trigonal AlGa4BSe6S2 [#143]
functional: ML-r2SCAN+rVV10
hole density of states mass: 2.71 m_e